# ML estimates (not calculations)

Formula & Symmetry & System & Functional & Result \\
\hline
Ca5GeSi2 & I4/mcm & (110) facet & ML-DFT-PBEsol & work function 2.5 eV \\
Be2Pb5N8 & P21/m & - & ML-DFT-PBEsol & shear modulus 39 GPa \\